Machine-learning estimates, not calculations

surrogate r²SCAN+rVV10 run on rhombohedral Sb(0001) on a cubic K(111) substrate finished: ideal work of separation (W_sep) = 0.72 J/m²
surrogate r²SCAN+rVV10 run on cubic InSb(100) on an orthorhombic BaTiO₃(100) substrate finished: ideal work of separation (W_sep) = 0.72 J/m²
surrogate r²SCAN+rVV10 run on hexagonal TiSe(101̄0) on a hexagonal Co(101̄1) substrate finished: ideal work of separation (W_sep) = 2.83 J/m²
surrogate r²SCAN+rVV10 run on orthorhombic Co₂Si(100) on a cubic KCl(100) substrate (remark: this method failed a lab check: work of separation) finished: ideal work of separation (W_sep) = 0.67 J/m²
surrogate r²SCAN+rVV10 run on tetragonal ZnSnSb₂(110) on a cubic BaF₂(110) substrate finished: ideal work of separation (W_sep) = 0.5 J/m²
surrogate r²SCAN+rVV10 run on tetragonal TbVO₄(100) on a tetragonal AgAlTe₂(101) substrate finished: ideal work of separation (W_sep) = 0.57 J/m²
surrogate r²SCAN+rVV10 run on cubic SrHg(110) on a tetragonal Sn(101) substrate finished: ideal work of separation (W_sep) = 1.34 J/m²
surrogate r²SCAN+rVV10 run on cubic TaIr₃(100) on a cubic BeSe(110) substrate (remark: this method failed a lab check: work of separation) finished: ideal work of separation (W_sep) = 2.08 J/m²
surrogate r²SCAN+rVV10 run on orthorhombic Cu₃Al(100) on a cubic PtAl(110) substrate finished: ideal work of separation (W_sep) = 3.04 J/m²
surrogate r²SCAN+rVV10 run on cubic PdCu₃(100) on a hexagonal Ti₃AlC₂(0001) substrate finished: ideal work of separation (W_sep) = 4.64 J/m²
surrogate r²SCAN+rVV10 run on cubic VN(100) on a cubic ZnTe(100) substrate (remark: this method failed a lab check: work of separation) finished: ideal work of separation (W_sep) = 0.61 J/m²
surrogate r²SCAN+rVV10 run on Pm-3m LiTl(111) on P63/mmc Os(10-11) finished: ideal work of separation (W_sep) = 3.09 J/m²